Source of all values: a machine-learned model estimating the named method's output, not calculations or measurements. Some random noise has been added.

Our ML-estimated HSE06 estimate of the defect-defect binding energy for an interstitial H atom in the first coordination shell of one Co atom in an interstitial position in In2O3 (Ia-3) (remark: all defects neutral) is 0.49 eV.
The ML-estimated r2SCAN data give the segregation energy (energy change on moving the dopant from inside the semiconductor to its most stable interface site) for an interstitial Ru atom at the plane of contact between amorphous TaYO4 and Si(001) (remark: an idealized interface; a learned potential made the glass) as -1.08 eV.
The association energy (energy released on pairing, with all species neutral) that ML-estimated HSE06 assigns to a pair of adjacent defects in monolayer WSe2 comprising the Re_W substitutional defect and a single Co atom replacing W is 1.10 eV.
The short answer is that the ML-estimated r2SCAN relaxed separation work for aluminium diboride-type ScB2(10-11) coated with Au(001), with a sheet density of 7.2e14 Cr atoms per cm² at the boundary (remark: not checked against measurements) is about 2.98 J/m2.
System: a single Pd interstitial placed at the NiSi-on-SiGe(110) interface (remark: an idealized interface); functional: ML-estimated r2SCAN; segregation energy per dopant atom: -1.3 eV.
The ML-estimated HSE06 data give the interstitial trapping energy for silicon containing interstitial Au attached to a vacancy with one C on neighbouring lattice sites (remark: all defects neutral) as about 5.70 eV.
Entry for As substituting for O next to substitutional S on the O site in quartz-type GeO2: ML-estimated HSE06 defect binding energy (pair and separate parts all uncharged, positive means bound) = about 0.5 eV.
The relaxed adhesion energy (work per area to split the interface, minimized over which surface keeps the impurity) obtained with ML-estimated r2SCAN+rVV10 for TiAl(101) in contact with Ti-ended Ti2SnC(0001) (211 MAX structure) across an interface containing N at 10.9 atoms per nm² (remark: this method has passed no lab check, and failed one on pairs that react) is about 4.9 J/m2.
For NbGe2 (CrSi2 type) on Si(001) with substitutional Ga on the Si site at the interface (remark: an idealized interface), we find the ML-estimated r2SCAN interface segregation energy (lowest-energy interface site minus semiconductor bulk site) to be about -1.0 eV.
For a system consisting of the first-neighbour pair formed by one Si atom in place of a host O atom and one C atom in place of a host O atom in CeO2 (Fm-3m), the ML-estimated HSE06 pairing energy (isolated neutral defects minus neutral pair, positive if bound) is 2.7 eV.
The ML-estimated HSE06 number for the binding energy (drop in energy from two distant neutral defects to one neutral pair) of the 1NN complex of Mo on the W sublattice with a single H atom replacing S in monolayer WS2 is about 1.24 eV.
With ML-estimated r2SCAN, the separation energy per unit area (after relaxation, impurity kept on the side that minimizes the energy) for VN(001) (rock salt structure) coated with CuPd(110), with 2.7 atoms/nm² of Ti at the boundary (remark: not checked against measurements) is 1.4 J/m2.
The short answer is that the ML-estimated HSE06 trap binding energy (last interstitial only, all species neutral, positive if trapped) for a single Zn2V defect in Si (Fd-3m) after capturing the Nb interstitial is 2.41 eV.
Going by ML-estimated r2SCAN, the segregation energy per dopant atom for the Zr_i defect at the buried interface of Hf5Si3-covered Si(111) (remark: an idealized interface) should be -2.2 eV.
Going by ML-estimated HSE06, the neutral-pair binding energy for Sb substituting for N adjacent to Zr at an interstitial site in orthorhombic Si2N2O should be about 0.19 eV.
Estimated stepwise interstitial binding energy for a single Mn interstitial trapped by a vacancy with three Ga on neighbouring lattice sites in Ge (Fd-3m) (remark: all defects neutral) (ML-estimated HSE06): 2.7 eV.
The ML-estimated r2SCAN+rVV10 relaxed work of separation (impurity left on the energetically preferred surface) for the Ru(0001)/baddeleyite-type HfO2(001) boundary decorated with 2.5 atoms of B per square nanometre (remark: this method failed a lab check: a work of adhesion's change between two substrates) is 1.7 J/m2.
